Learned estimates of DFT results for possibly hypothetical materials (not simulated directly)

compound & theory & grain-boundary segregation free energy ΔG_seg [eV] \\
\hline
S impurity in HCP Co at T = 600 K & ML-r2SCAN meta-GGA & -1.0 \\
Ga impurity in HCP Co at T = 900 K & ML-r2SCAN meta-GGA & -0.2 \\
Hg impurity in HCP Co at T = 800 K & ML-r2SCAN meta-GGA & -0.6 \\
Co host with I solute at T = 850 K & ML-r2SCAN meta-GGA & -1.2 \\
Au host with Pb solute at T = 600 K & ML-r2SCAN meta-GGA & -0.5 \\
Ti host with Pt solute at T = 500 K & ML-r2SCAN meta-GGA & -0.4 \\
La in Ti at 600 K & ML-r2SCAN meta-GGA & -0.4 \\
Ni host with Br solute at T = 600 K & ML-r2SCAN meta-GGA & -1.3 \\
Al host with Cd solute at T = 650 K & ML-r2SCAN meta-GGA & -0.4 \\
Al host with Te solute at T = 550 K & ML-r2SCAN meta-GGA & -1.1 \\
Ag host with Hg solute at T = 700 K & ML-r2SCAN meta-GGA & -0.1 \\
Al host with Ir solute at T = 500 K & ML-r2SCAN meta-GGA & -0.6 \\
Ag host with Pb solute at T = 400 K & ML-r2SCAN meta-GGA & -0.3 \\
Ti host with Hf solute at T = 750 K & ML-r2SCAN meta-GGA & -0.1 \\
Co in hcp Co at 850 K & ML-r2SCAN meta-GGA & -0.1 \\
Ag host with Cl solute at T = 450 K & ML-r2SCAN meta-GGA & -0.5 \\
Pd host with Ta solute at T = 800 K & ML-r2SCAN meta-GGA & 0.0 \\
Ti host with Zr solute at T = 450 K & ML-r2SCAN meta-GGA & -0.2 \\
Ga in Rh at 900 K & ML-r2SCAN meta-GGA & -0.3 \\
I in Ni at 750 K & ML-r2SCAN meta-GGA & -1.3 \\
Ru in Au at 600 K & ML-r2SCAN meta-GGA & -0.1 \\
Cu host with Li solute at T = 750 K & ML-r2SCAN meta-GGA & -0.2 \\
Rh host with Ti solute at T = 700 K & ML-r2SCAN meta-GGA & -0.2 \\
Al host with Sn solute at T = 700 K & ML-r2SCAN meta-GGA & -0.7 \\